Estimates for ideal, clean interfaces

Calculations on Fd-3m Co3O4(110) on Pnma YScO3(001) with ML-estimated r2SCAN+rVV10 yield an interfacial work of separation of 2.64 J/m2.

Calculations on a film of tetragonal NbP (101) on cubic perovskite RbCaF3 (100) with ML-estimated r2SCAN+rVV10 (remark: this method failed a lab check: work of separation) yield an interfacial work of separation of 0.84 J/m2.

With ML-estimated r2SCAN+rVV10, we obtain for a film of monoclinic HfTe3 (001) on orthorhombic SrN6 (001) (remark: this method failed a lab check: work of separation) an interfacial work of separation of 0.19 J/m2.

With ML-estimated r2SCAN+rVV10, we obtain for a film of cubic C (110) on trigonal CaMg2N2 (0001) an interfacial work of separation of 1.26 J/m2.

With ML-estimated r2SCAN+rVV10, we obtain for a film of cubic ZrN (100) on TiSi2 (111) [Fddd] an interfacial work of separation of 1.75 J/m2.

With ML-estimated r2SCAN+rVV10, we obtain for a film of hexagonal Ho (10-11) on bct In (001) an interfacial work of separation of 2.26 J/m2.

Calculations on Sb(0001) on BaF2(111) (fluorite structure) with ML-estimated r2SCAN+rVV10 (remark: this method failed a lab check: a work of adhesion's change between two substrates) yield an interfacial work of separation of 0.23 J/m2.

Calculations on a film of trigonal CaCd2Sb2 (0001) on cubic TiPtGe (110) with ML-estimated r2SCAN+rVV10 yield an interfacial work of separation of 1.7 J/m2.